Values estimated by a neural network for real and hypothetical materials (not first-principles results):

triclinic RbTl2CuH2I2F18 (P-1) / ML-DFT-HSE06 / predicted band-gap energy: 4.14 eV
(2 1 0) orthorhombic FeNiGe surface (Pnma) / ML-DFT-r2SCAN / work function Φ: 4.73 eV
monoclinic indium germanate (C2/c) / ML-DFT-HSE06 / static dielectric constant: 9.5
trigonal LiRhSe2 (P-3m1) / ML-DFT-r2SCAN / modulus of rigidity: 33.0 GPa
AlxGa1−xAs (x = 0.3125)/In0.1875Al0.8125As0.625P0.375 heterostructure on GaAs(001) / ML-HSE06 + spin-orbit coupling (remark: this method failed a lab check) / electron barrier from the first layer into the second layer: -0.16 eV
(0 0 1) triclinic LaAu5S4 surface (P-1) / ML-r²SCAN+rVV10 / ionization potential (IP): 5.74 eV
LiCd2AlS4 (Pmn21) / ML-r²SCAN+rVV10 / modulus of rigidity: 18.9 GPa
C7H6S5 (P-1), (110) surface / ML-r²SCAN+rVV10 / ionization potential (IP): 4.92 eV
(20-21) hexagonal Cr2Mo2C3 surface (P6222) / ML-DFT-PBEsol / work function Φ: 4.46 eV
glassy Cu64Ca24B12 / ML-DFT-r2SCAN (remark: a learned potential made the glass) / density: 5.28 g/cc
AlB4P4N (R3m) / ML-DFT-r2SCAN / modulus of rigidity: 154 GPa
orthorhombic Hg2RuO3(TeO3) (Pbcm), (1 0 0) surface plane / ML-DFT-r2SCAN / surface energy γ: 0.32 J/m²
amorphous Al43Ge34Ta23 oxide / ML-DFT-r2SCAN (remark: a learned potential made the glass) / static k value: 9.5
Ti5Ge3 on an AlSb(001) substrate / ML-DFT-r2SCAN / energy per unit interface area: 0.95 J/m²
HfSiS/1L MoSi2N4 junction / ML-r²SCAN+rVV10 with HSE06 band edges (remark: this method failed a lab check) / n-SBH: 1.18 eV
amorphous Hf56Y37Zr7 oxynitride with 41% N / ML-DFT-r2SCAN (remark: a learned potential made the glass) / static k value: 22.6